None of the values below was calculated or measured; each is a machine-learned estimate of what the named method would yield. Some random noise has been added.

Note on the Ru_i defect sitting between the Ni3Ge film and the Si(111) surface (remark: an idealized interface): interfacial segregation energy (energy at the preferred interface site, taking the semiconductor interior as zero) with surrogate r2SCAN is about -1.6 eV.
Surrogate r2SCAN segregation energy per dopant atom for the ScPt/SiGe(001) interface with an interstitial Cu atom (remark: an idealized interface): -1.7 eV.
Checked the surrogate r2SCAN segregation energy (dopant energy at the best interface site minus that inside the semiconductor) for the N-on-Si substitution at the interface between BeAu and Si(001) (remark: an idealized interface) and got -1.7 eV.
This section concerns a single Ni interstitial placed at the VSi2 (CrSi2 type)-on-SiGe(001) interface (remark: an idealized interface), whose solute segregation energy (energy with the dopant at its preferred interface site less that with it in the semiconductor) in surrogate r2SCAN is -2.01 eV.
System: an interface between LaGe and Si(110) containing As on the Si sublattice (remark: an idealized interface); functional: surrogate r2SCAN; interface segregation energy (lowest-energy interface site minus semiconductor bulk site): about -1.02 eV.
The solute segregation energy (energy with the dopant at its preferred interface site less that with it in the semiconductor) obtained with surrogate r2SCAN for a substitutional Mg atom at the buried interface of Pd-covered SiGe(001) (remark: an idealized interface) is -3.1 eV.
